Estimates from a network trained on simulations for real and hypothetical materials (not first-principles results):

[ML-PBEsol+U] orthorhombic Ba₃Sr₃Mo₂W₂O₁₄ [Fmmm]: linear birefringence = 0.34
[ML-r2SCAN and r2SCAN+rVV10] rhombohedral MgSb₂Te₄ [R3̄m]: linear birefringence = 0.97